## RbNb$_{2}$PSe$_{10}$ in Pc, No. 7, evaluated at temperature T = 300 K
ML-r²SCAN results
phonon thermal conductivity of the isotopically pure crystal: 0.38 W/(m·K)

## YVWO$_{6}$ in Pna2$_{1}$, No. 33, evaluated at temperature T = 300 K
ML-r2SCAN+U results
phonon thermal conductivity of the isotopically pure crystal: 6.4 W/(m·K)